At the ML-r²SCAN level, the (123) surface plane of GaZn6Mn5 [Immm] shows a surface energy of 1.3 J/m².